* BaO8Sb2Zr (C2/m, no. 12): ML-r²SCAN predicted least direct gap slope with log volume -1.88 eV
* sodium iron niobium oxide (NaFeNbO4) (P4/nmm, no. 129): ML-r2SCAN+U distance to the next conduction band of its spin 0.12 eV